{"formula": "tin (100) (I41/amd) contact on praseodymium niobate (22-1) (C2/c)", "xc": "ML-r2SCAN+rVV10 with HSE06 band edges", "remark": "this method failed a lab check; 4f levels left out", "n-type barrier height [eV]": 1.36}